Surrogate-model predictions for known or invented materials (not simulated directly).

Within ML-r2SCAN, Ba1 Cl4 Zn1(100) in No. 110 is found to have an IP of 7.5 eV.
Within ML-r2SCAN, In1 Sn1 Zr6(11-22) in No. 187 is found to have a specific surface energy of 1.6 J m-2.
NbRhPd2 in I4/mmm was studied in ML-r2SCAN, where its unscreened plasma frequency equals 4.3 eV.
Within ML-r2SCAN, Sr5GdNi6O11N in P-1 is found to have a ΔH$_f$ of -2.0 eV/atom.